# Learned estimates of DFT results

[ML-r²SCAN] MoB/InGaP₂ (001) contact: specific interface energy γ_i = 1.54 J m⁻²
[ML-r²SCAN] TaPd₂/InP (001) contact: specific interface energy γ_i = 0.37 J m⁻²
[ML-r²SCAN] TiTe/AlGaN₂ (10-10) contact: specific interface energy γ_i = -0.62 J m⁻²
[ML-r²SCAN] Mo₃Ga/ZnSe (001) contact: specific interface energy γ_i = 1.55 J m⁻²
[ML-r²SCAN] YIn/InAlAs₂ (001) contact: specific interface energy γ_i = -0.77 J m⁻²
[ML-r²SCAN] VCoSi/GaN (0001) contact: specific interface energy γ_i = 2.45 J m⁻²
[ML-r²SCAN] PtSn/ZnO (000-1) contact: specific interface energy γ_i = 1.33 J m⁻²
[ML-r²SCAN] Ti2Ga on InAlAs2(001): specific interface energy γ_i = 0.28 J m⁻²